Surrogate-model predictions

Ta5B6(010) [Cmmm]/HfGe2(021) [Cmcm] interface | ML-estimated r2SCAN+rVV10 | work of separation 3.06 J m⁻²
TiSi2(001) [Fddd]/LaOF(100) [P4/nmm] interface | ML-estimated r2SCAN+rVV10 (remark: this method failed a lab check: work of separation) | work of separation 1.4 J m⁻²
HgCdTe2(100) [P-4m2] [zincblende (110)]/CuAlS2(110) [I-42d] interface | ML-estimated r2SCAN+rVV10 | work of separation 0.34 J m⁻²
PtSb(10-10) [P6_3/mmc]/TiB(101) [Pnma] interface | ML-estimated r2SCAN+rVV10 | work of separation 3.4 J m⁻²
Na3As(0001) [P6_3/mmc]/BaAl2O4(0001) [P6_322] interface | ML-estimated r2SCAN+rVV10 | work of separation 2.13 J m⁻²
Fm-3m ScSe(100) on Ibam SiSe2(010) | ML-estimated r2SCAN+rVV10 (remark: this method failed a lab check: work of separation) | work of separation 0.37 J m⁻²
TaSi2(0001) [P6_422]/AlAs(100) [F-43m] interface | ML-estimated r2SCAN+rVV10 (remark: this method failed a lab check: work of separation) | work of separation 2.03 J m⁻²
LaSb(100) [Fm-3m]/YZn(110) [Pm-3m] interface | ML-estimated r2SCAN+rVV10 | work of separation 1.44 J m⁻²